crystal; space group; case; functional; remark; result
tetragonal SrZnF4(112) grown on cubic SiGe(110); -; -; ML-r2SCAN+rVV10 with HSE06 band edges; -; valence band step from SiGe to SrZnF4 -5.87 eV
HYMgWN4; I-4; -; ML-DFT (r2SCAN); -; predicted energy band gap 2.75 eV
F-terminated diamond(001)/ZrRh3 interface; -; -; ML-DFT (r2SCAN); -; interfacial energy γ -2.05 J/m^2
Fd-3m LaNi2(111) on P-421m BaTe3(100); -; -; ML-r2SCAN+rVV10 with HSE06 band edges; this method failed a lab check; ΦBn 0.65 eV
Ti8MoP2; C2/m; -; ML-DFT (r2SCAN); -; ΔEf -0.55 eV per atom
Ag4ZnO3; Cc; -; ML-DFT (r2SCAN); -; ε(0) 12.7
interface of LaScO3 with Ba0.5Pb0.5Hf0.5Ti0.5O3 (substrate: KTaO3(001)); -; -; an ML model of a dielectric-dependent hybrid + SOC; this method failed a lab check; valence band step from Ba0.5Pb0.5Hf0.5Ti0.5O3 to LaScO3 -0.65 eV
Ni3Tl3Pt2; P-31m; -; ML-hybrid DFT (HSE06); -; predicted energy band gap 0.00 eV
Ibam SiSe2(110) on Immm CsS(101); -; -; ML-r2SCAN+rVV10 with HSE06 band edges; -; valence band step from CsS to SiSe2 -1.89 eV
PtSiAsSe; I4/m; -; ML-DFT (r2SCAN); -; ΔEf -0.38 eV per atom
Sr2NiSi2O7; P-421m; -; ML-DFT (r2SCAN); -; ε(0) 8.4
La2O(SiN2)2; C2/c; -; ML-r2SCAN+rVV10; -; compression modulus 148 GPa
a-Si14Ti10Zr9.3O66.7; -; -; ML-DFT (r2SCAN); a learned potential made the glass; εs 12.0
interface of GaSb with Ga0.0625Al0.9375Sb (substrate: InAs(001)); -; -; ML-HSE06 + SOC; this method failed a lab check; valence band step from Al0.9375Ga0.0625Sb to GaSb 0.42 eV
Mn2GaAs2Pd3(0001) surface; P6/m; -; ML-DFT (r2SCAN); -; surface formation energy 0.94 J/m^2
amorphous Y61S39 oxynitride with 21% N; -; -; an ML model of a learned potential; -; dens. 4.58 g/cm³
interface of GaSb with In0.1875Al0.25Ga0.5625As0.3125Sb0.6875 (substrate: In0.125Ga0.875As(001)); -; -; ML-HSE06 + SOC; this method failed a lab check; valence band step from In0.1875Al0.25Ga0.5625As0.3125Sb0.6875 to GaSb 0.33 eV
P2/c ZnWO4(110) on F-43m InP(110); -; -; ML-r2SCAN+rVV10 with HSE06 band edges; -; valence band step from InP to ZnWO4 -2.76 eV
Al4SiC4(101) surface; Pnnm; from the bulk band edges; ML-hybrid DFT (HSE06); -; ionization energy 4.68 eV
BaSrSn(101) surface; Pnma; from the bulk band edges; ML-DFT (r2SCAN); -; ionization energy 2.65 eV
Ge13H10Cl2ZnNO; P-1; -; ML-r2SCAN+rVV10; -; electron effective mass 0.76 mₑ
interface of Ga0.1875In0.8125As with In0.6875Al0.3125As0.125P0.875 (substrate: In0.1875Al0.8125As(001)); -; -; ML-HSE06 + SOC; this method failed a lab check; valence band step from In0.6875Al0.3125As0.125P0.875 to In0.8125Ga0.1875As 0.72 eV
monoclinic Bi2O3(010)/orthorhombic Sb2S3(100); -; -; ML-r2SCAN+rVV10; this method failed a lab check; interfacial work of separation 0.38 J/m^2
Cu8Ga7WO16; P1; -; ML-DFT (r2SCAN); -; predicted energy band gap 0.00 eV
filled skutterudite LaOs4Sb12; -; -; ML-DFT (r2SCAN); -; compression modulus 110 GPa
Cd(Sr2H6OS)2(SSrN)2; P-1; -; ML-r2SCAN+rVV10; -; predicted energy band gap 3.39 eV
RbReF8; P4/nmm; -; ML-DFT (r2SCAN); -; predicted energy band gap 2.20 eV
Li(110) on a Sc2Si2O7(111) substrate; -; -; ML-r2SCAN+rVV10; this method failed a lab check; interfacial work of separation 1.11 J/m^2
RbNaYFeH2O5; I4/mcm; -; ML-DFT (r2SCAN); -; rigidity modulus 40.6 GPa
Rb2MgSi(100) surface; P21/m; -; ML-DFT (r2SCAN); -; surface formation energy 0.20 J/m^2
Sr12H7S4I7O8; P1; -; ML-r2SCAN+rVV10; -; average LTC at 300 K excluding isotope scattering, from r2SCAN Boltzmann transport calculations 0.82 W m-1 K-1
Cd(0001) on an YOF(0001) substrate; -; -; ML-r2SCAN+rVV10; this method failed a lab check; interfacial work of separation 0.36 J/m^2